| formula | space group | case | functional | migration energy ΔE$_m$ [eV] |
|---|---|---|---|---|
| cubic CdZn$_3$O$_4$ | #215 | interstitial Zn (Zn$_{\mathrm{i}}$) diffusion, ion charge: 2, path: the easiest | ML-r²SCAN on a learned potential's paths | 0.61 |
| monoclinic MnPtSbO$_6$ | #7 | vacancy-mediated Pt self-diffusion, ion charge: 1, path: the easiest | ML-HSE06 on a learned potential's paths | 2.90 |